Within ML-HSE06 + spin-orbit coupling, the In0.5Al0.5As0.125P0.875–Al0.4375Ga0.5625As0.8125Sb0.1875 heterointerface, pseudomorphic on GaAs(001) (remark: this method failed a lab check) is found to have a conduction-band edge of Al0.4375Ga0.5625As0.8125Sb0.1875 above that of In0.5Al0.5As0.125P0.875 of 0.19 eV. AuAl(1 0 0) surface (P21/m, No. 11) was studied in ML-LDA, where its surface formation energy equals 1.19 J/m2. amorphous Si-Te-Y-O-N (cation ratio Si:Te:Y = 86:7:7, N/(N+O) = 0.31) was studied in ML-r2SCAN+rVV10 (remark: a learned potential made the glass), where its E_form equals -2.27 eV/atom. amorphous Ge–Te–Se (25 at.% Ge, 45 at.% Te and 30 at.% Se) was studied in an ML model of a learned potential, where its density ρ equals 4.80 g/cm^3. SrLaHfTaO7 (Imma) was studied in ML-r2SCAN, where its shear modulus equals 100 GPa. Within ML-r2SCAN, Cs2Pd(ClO3)6 (R-3, No. 148) (remark: without LO-TO splitting) is found to have an ω_max(Γ) of 1125 1/cm. An isolated Sn solute atom in calcium (Ca) (Im-3m, No. 229) was studied in ML-r2SCAN, where its ΔH_sol (elemental solute reference) equals -1.38 eV. Within ML-r2SCAN, Pd6PtGe (Cmmm, No. 65) is found to have a shear modulus of 41.7 GPa. Sr3Ca3RhAu2(10-11) surface (P-6, No. 174) was studied in ML-r2SCAN, where its surface formation energy equals 0.57 J/m2. Within ML-r2SCAN, a film of crystalline Nb3CoN4 on a-Al2O3, interfacial oxygen 7 nm⁻² (remark: a learned potential made the glass) is found to have an unrelaxed work of separation of 3.18 J/m2. cubic BaO(100) with a rutile RuO2(101) overlayer, lattice match 2 was studied in ML-r2SCAN+rVV10 with HSE06 band edges (remark: this method failed a lab check), where its Schottky barrier to the conduction band equals 2.47 eV. the Ga0.5Al0.5As–GaP0.5As0.5 heterointerface, pseudomorphic on GaAs(001) was studied in ML-HSE06 + spin-orbit coupling (remark: this method failed a lab check), where its valence-band edge of Al0.5Ga0.5As above that of GaAs0.5P0.5 equals -0.15 eV. Within ML-r2SCAN, the Ga2AsP(110)/Ti2Ga interface is found to have a specific interface energy γ_i of 0.40 J/m2. Within ML-r2SCAN, Mn3GaF6(11-20) surface (R-3, No. 148) is found to have a surface formation energy of 0.32 J/m2. Within ML-r2SCAN, Tl3GaSb4(1 0 0) surface (P-43m, No. 215) is found to have a surface formation energy of 0.32 J/m2. Within ML-r2SCAN, CoAlSi (P21/m, No. 11) is found to have an ω_p of 4.22 eV. Ba2Pb(OH)6 (R-3) was studied in ML-r2SCAN+rVV10, where its electron effective mass m* equals 1.02 m0. a 4H-SiC channel with an a-N0.8Al0.2O1.5 dielectric was studied in ML-r2SCAN with hybrid band edges (remark: a learned potential made the glass; this method failed a lab check), where its ΔE_c (N0.8Al0.2O1.5 relative to 4H-SiC) equals 1.62 eV. the Si(001)/BeAu interface was studied in ML-r2SCAN with HSE06 band edges (remark: this method failed a lab check), where its Schottky barrier to the conduction band equals 0.63 eV. Ba2NiH6 (Cmce, No. 64) was studied in ML-r2SCAN, where its electron effective mass m* equals 0.69 m0. An erbium-on-copper substitution in Ag2CuAsO4 (P1) (at the chemical potential limit most favorable to the defect) was studied in ML-r2SCAN with HSE06 band edges (remark: further charges may be stable), where its defect formation energy E^f for a mid-gap Fermi level equals 2.50 eV. Within ML-r2SCAN+U, ZnCrO(PO4) (C2/c, No. 15) (remark: without LO-TO splitting) is found to have an ω_max(Γ) of 1103 1/cm. A neutral Zr vacancy in Zr3Pd3C (Fd-3m) (Zr-rich) was studied in ML-r2SCAN, where its formation enthalpy equals 3.53 eV. Within ML-r2SCAN+rVV10, CsLiSeCl6 (P312) is found to have a shear modulus of 6.7 GPa.